formula  method  interfacial energy [J/m2]
ScGa on Ge(110)  ML-r2SCAN meta-GGA  -0.38
TiCu on InGaP2(001)  ML-r2SCAN meta-GGA  -0.82